{"compound": "CrO(AsO4)", "space_group": "Cc", "method": "ML-r2SCAN+U", "density of states effective mass of holes [m₀]": 10.8}
{"compound": "KRb2Mg4AgF12", "space_group": "C2, #5", "method": "ML-r2SCAN shifted to the HSE06 gap", "E_onset (direct absorption, α = 10/μm) [eV]": 8.82}
{"compound": "Au6Zn2Li", "space_group": "C2/m, #12", "method": "ML-r²SCAN", "T_vis of a 10 nm film [%]": 39.8}
{"compound": "Sr2In5Sn", "space_group": "I4mm", "method": "ML-r²SCAN", "real dielectric function ε_1(633 nm)": -11.8}
{"compound": "SnNiF6", "space_group": "R-3, #148", "method": "ML-r2SCAN+U", "maximum phonon frequency [cm^-1]": 638}
{"compound": "SrAc2H4S2", "space_group": "I4/mmm, #139", "system": "at a temperature of 300 K", "method": "ML-r2SCAN+rVV10", "lattice thermal conductivity at a grain size of 100 nm [W/m-K]": 4.13}
{"compound": "PdS", "space_group": "P42/mmc, #131", "method": "ML-r²SCAN", "largest gap in the phonon spectrum [cm^-1]": 46}
{"compound": "Nd2Lu3Ni25P2Ir2", "space_group": "P-4m2, #115", "method": "ML-r²SCAN", "density [g/cm³]": 10.3}